Estimates for ideal, clean interfaces

cubic NdMg$_{2}$(100) grown on cubic HfN(100)
functional: ML-r²SCAN+rVV10
work of separation: 1.9 J/m²